crystal; functional; density [g/cm3]
amorphous Sb26As8Ge14Se52; an ML model of a learned potential; 4.87
amorphous As57Ga6Se37; an ML model of a learned potential; 4.47
amorphous SiScMgAlOxNy (Si:Sc:Mg:Al = 83:7:7:3, O:N = 60:40); an ML model of a learned potential; 2.73
amorphous Y0.51Si0.43Ta0.06O1.775; an ML model of a learned potential; 4.27
amorphous SiSrOxNy (Si:Sr = 67:33, O:N = 66:34); an ML model of a learned potential; 3.34
amorphous Si88Sr6Ta6 oxynitride with 6% N; an ML model of a learned potential; 2.72
amorphous As20Ga9Se12Si5Te54; an ML model of a learned potential; 5.06
amorphous La0.56Si0.36Ta0.08O1.76; an ML model of a learned potential; 5.27
amorphous As27S58Si6Te9; an ML model of a learned potential; 3.00
amorphous S86Sb8Se6; an ML model of a learned potential; 2.50
amorphous As15S48Sb37; an ML model of a learned potential; 4.19
amorphous Si79Al21 oxynitride with 38% N; an ML model of a learned potential; 2.68